A fitted model's guesses for materials that may not exist (not simulated directly).

When LaRb3As2 [Ibam] is calculated with ML-r²SCAN+rVV10 shifted to the HSE06 gap, the nc(589 nm) is 3.04.
When IrYbAs2 [P4/nmm] is calculated with ML-r2SCAN, the electronic density of states at the Fermi level N(EF) is 0.80 per eV per atom.
When TlCrSnS4 [Pm] is calculated with ML-r²SCAN+rVV10, the Weiss constant θ is 13 K.
When the (010) face of C16H12CoO12 [P-1] is calculated with ML-r²SCAN+rVV10, the estimated forbidden gap width at the crystal surface is 1.57 eV.